{"compound": "Cu1 O4 Se1", "space_group": "Pnma", "method": "ML-r²SCAN", "remark": "without LO-TO splitting", "top optical phonon [cm⁻¹]": 924}
{"compound": "Se1 Sr1(110) slab", "space_group": "Fm3̄m", "system": "from the bulk band edges", "method": "ML-r2SCAN+rVV10", "ionization potential [eV]": 4.85}
{"compound": "Fm-3m TbAs(100) on Fm-3m RbF(100), fit 2", "method": "ML-r2SCAN+rVV10 with HSE06 band edges", "remark": "this method failed a lab check; 4f levels left out", "electron barrier [eV]": 1.10}
{"compound": "amorphous Ba-doped TeO₂ (19 cation % Ba)", "method": "ML-r²SCAN", "remark": "a learned potential made the glass", "static dielectric constant": 19.8}